According to ML-r²SCAN with HSE06 band edges, a substitutional magnesium impurity at the gallium site in ordered Al0.5Ga0.5P (I4/m, No. 87) (in the growth that favours it most) (remark: further charges may be stable) has a defect formation energy at mid-gap of 0.62 eV.
At the ML-r²SCAN with HSE06 band edges level, F on O's site in CaMgSi2O6 (C2/c) (in the growth that favours it most) (remark: further charges may be stable) shows a defect formation energy at mid-gap of 0.28 eV.